ML-r2SCAN+U gives ordered Ba$_{0.5}$Sr$_{0.5}$CaMnO$_4$ (Cmmm) an estimated band gap of 1.0 eV.

ML-r2SCAN+rVV10 predicts that Ga$_8$Sn$_3$Te$_{17}$ (Pm) has an estimated band gap of 0.4 eV.

ML-r2SCAN+rVV10 predicts that ordered GaSb$_{0.6}$P$_{0.4}$ (P$\bar{3}$m1) has an estimated band gap of 0.0 eV.

ML-r2SCAN+rVV10 predicts that Zn$_2$TiTe$_4$ (P2$_1$/m) has an estimated band gap of 0.5 eV.

ML-r2SCAN+rVV10 predicts that RbLiMgSiTe4 (I4/mmm) has an estimated band gap of 1.3 eV.

ML-r2SCAN gives Nb$_4$Co$_2$In$_5$ (P2/m) an estimated band gap of 0.0 eV.

ML-r2SCAN gives magnesium selenite (P4$_2$nm) an estimated band gap of 4.6 eV.

ML-r2SCAN predicts that LaYGe2As6Ir12 (R-3m) has an estimated band gap of 0.0 eV.

ML-r2SCAN predicts that Sr$_9$Te$_{15}$Mo$_2$Ru (P$\bar{1}$) has an estimated band gap of 0.1 eV.

ML-r2SCAN predicts that Sr$_3$Ca$_2$Ga$_2$ (C2/m) has an estimated band gap of 0.0 eV.

ML-r2SCAN predicts that Sc4NiAl (F-43m) has an estimated band gap of 0.0 eV.

ML-r2SCAN predicts that Nb$_2$V$_3$Ir (P4/mmm) has an estimated band gap of 0.0 eV.

ML-r2SCAN predicts that Nd$_2$MgGe$_2$ (P4/mbm) (remark: 4f levels left out) has an estimated band gap of 0.0 eV.

ML-r2SCAN gives Lu$_2$ScO (P6$_3$/mmc) an estimated band gap of 0.0 eV.

ML-r2SCAN gives InGa$_6$Ge$_2$ (C2/m) an estimated band gap of 0.0 eV.

ML-r2SCAN predicts that Mn5Ni (Amm2) has an estimated band gap of 0.0 eV.

ML-r2SCAN predicts that La$_2$PtGa$_3$ (Fmmm) has an estimated band gap of 0.0 eV.

ML-r2SCANh gives Na$_2$Fe$_3$Rh$_6$Au$_2$O$_{16}$ (P$\bar{1}$) an estimated band gap of 1.4 eV.

ML-r2SCAN+U predicts that La$_4$PbSnNF (Pmn2$_1$) has an estimated band gap of 0.0 eV.

ML-r2SCAN gives ordered SbAsTe$_{2.5}$S$_{0.5}$ (R3m) an estimated band gap of 0.4 eV.

ML-r2SCAN+U predicts that K$_2$Fe$_4$O$_7$ (P4) has an estimated band gap of 2.7 eV.

ML-r2SCAN gives MnCoAlPb (F$\bar{4}$3m) an estimated band gap of 0.0 eV.

ML-r2SCAN gives Nb11Fe30ReGe2C12 (P-1) an estimated band gap of 0.0 eV.

ML-r2SCAN+rVV10 predicts that MgBe$_4$OSe$_4$ (P2$_1$) has an estimated band gap of 3.8 eV.